Surrogate-model predictions

crystal & symmetry & system & functional & remark & result \\
\hline
wurtzite ZnO & - & F interstitial complexed with an In dopant on a Zn site & ML-estimated HSE06 & - & binding energy (positive if they attract) (between neutral defects) 2.65 eV \\
diamond cubic Si & Fd3̄m, cubic & Ge–vacancy pair & ML-estimated HSE06 & - & binding energy (positive if they attract) (Ge_Si(0) + v_Si(+1) → Ge_Si–v_Si(+1)) 0.5 eV \\
low quartz (SiO₂) & - & Sr dopant on a Si site complexed with a Mg dopant on a Si site & ML-predicted HSE06 & - & binding energy (positive if they attract) (Mg_Si(-2) + Sr_Si(-2) → Mg_Si–Sr_Si(-4)) -2.19 eV \\
wurtzite GaN & P63mc & Re on Ga's site next to Sr on Ga's site & ML-HSE06 & - & binding energy (positive if they attract) (Re_Ga(0) + Sr_Ga(-1) → Re_Ga–Sr_Ga(-1)) 0.31 eV \\
SnO2 & P42/mnm & Nb migration by the interstitial mechanism, rutile, charge +5 & ML-r2SCAN & - & migration barrier 1.11 eV \\
bixbyite In₂O₃ & - & Cl dopant on an O site complexed with a Ca dopant on an In site & ML-HSE06 & shallow levels aren't counted & transition level above valence band (+1/0) 0.33 eV \\
diamond (C) & - & H interstitial complexed with P on a lattice site & surrogate HSE06 & - & binding energy (positive if they attract) (Fermi level at the conduction band's bottom) 1 eV \\
wurtzite AlN & P63mc & Ge on Al's site next to interstitial O & estimated HSE06 & - & binding energy (positive if they attract) (Ge_Al(-1) + O_i(-2) → Ge_Al–O_i(-3)) -0.11 eV \\
α-Al₂O₃ & - & Li interstitial complexed with a Si dopant on an Al site & ML-estimated HSE06 & - & binding energy (positive if they attract) (Si_Al(-1) + Li_i(-1) → Si_Al–Li_i(-2)) 2.24 eV \\
baddeleyite (ZrO₂) & - & Sn dopant on a Zr site complexed with a Mg dopant on a Zr site & ML-predicted HSE06 & - & binding energy (positive if they attract) (Mg_Zr(-2) + Sn_Zr(-2) → Mg_Zr–Sn_Zr(-4)) -0.41 eV \\
beta-Ga2O3 & C2/m & Mo on Ga's site next to Ti on Ga's site & ML-predicted HSE06 & shallow levels aren't counted & transition level above valence band (+4/+3) 1.04 eV \\
InGaZnO4 & P2/m & Ti migration by the interstitial mechanism, ordered crystalline, charge +3 & surrogate HSE06 & - & migration barrier 1.36 eV \\
HfO₂ & Pca2₁, orthorhombic & Cu interstitial complexed with a Mg dopant on a Hf site & estimated HSE06 & shallow levels aren't counted & transition level above valence band (-1/-3) 5.37 eV \\
Cu₂O & Pn3̄m, cubic & Ge dopant on a Cu site complexed with an Ag dopant on a Cu site & surrogate HSE06 & shallow levels aren't counted & transition level above valence band (0/-1) 1.91 eV \\
alpha-SnO & P4/nmm & Fe on Sn's site next to Na on Sn's site & surrogate HSE06 & - & binding energy (positive if they attract) (Fe_Sn(+1) + Na_Sn(-1) + h⁺ → Fe_Sn–Na_Sn(+1)) 0.45 eV \\
zinc-blende SiGe & F4̄3m, cubic & S dopant on a Ge site complexed with a C dopant on a Ge site, ordered arrangement of the alloy atoms & ML-estimated HSE06 & - & binding energy (positive if they attract) (between neutral defects) 0.34 eV \\